Surrogate-model predictions

rhombohedral ScCl3(0001) with a hexagonal Sc2O2S(0001) overlayer | surrogate r2SCAN+rVV10 | work of separation per unit area 0.29 J/m²
bcc Ta(111) with a hexagonal HfB2(0001) overlayer | surrogate r2SCAN+rVV10 | work of separation per unit area 5.5 J/m²
hexagonal WS2(0001) with a tetragonal W2B(101) overlayer | surrogate r2SCAN+rVV10 (remark: this method failed a lab check: work of separation) | work of separation per unit area 1.32 J/m²
tetragonal CuGaSe2(110) with a hexagonal PtSb(10-11) overlayer | surrogate r2SCAN+rVV10 (remark: this method failed a lab check: work of separation) | work of separation per unit area 1.1 J/m²
tetragonal NbAs(001) with a L12 HfIr3(100) overlayer | surrogate r2SCAN+rVV10 | work of separation per unit area 5.55 J/m²
cubic Ar(111) with an α-Ti3SiC2(0001) overlayer | surrogate r2SCAN+rVV10 (remark: this method failed a lab check: work of separation) | work of separation per unit area 0.22 J/m²
rock-salt MgO(100) with a cubic LaSb(100) overlayer | surrogate r2SCAN+rVV10 (remark: this method failed a lab check: work of separation) | work of separation per unit area 0.47 J/m²
A15 Nb3Au(111) with a bcc Li(110) overlayer | surrogate r2SCAN+rVV10 | work of separation per unit area 2.23 J/m²